ML estimates for materials that may not exist (not first-principles results)

ML-r2SCAN+rVV10 predicts that C₁₂H₉BrN₄O (P1̄) has an estimated smallest direct band-gap energy Eg,dir of 2.51 eV.

ML-DFT-r2SCAN gives LaLi₃Sb₂ (P3̄m1) (at 300 K) a κL of 4.1 W/(m K).